These calculated values have been blurred a little, so none is exact

approximate HSE06 run on argutite (germanium dioxide), pair made of As substituting for Ge and Si substituting for Ge (As_{Ge}–Si_{Ge}) finished: (1+/1-) transition level below the conduction band = 0.31 eV
approximate HSE06 run on 4H-silicon carbide (space group P6₃mc), S substituting for C (S_{C}) finished: (1+/0) donor level below the conduction band = 0.13 eV
approximate HSE06 run on monoclinic HfO2 (space group P21/c), Nb on Hf's site next to S on O's site (remark: a level of Nb_Hf–S_O may be missing) finished: (0/1-) acceptor level below the conduction band = 1.44 eV
approximate HSE06 run on α-quartz silica, pair made of C substituting for O and a Na interstitial (C_{O}–Naᵢ) finished: (0/1-) acceptor level below the conduction band = 3.6 eV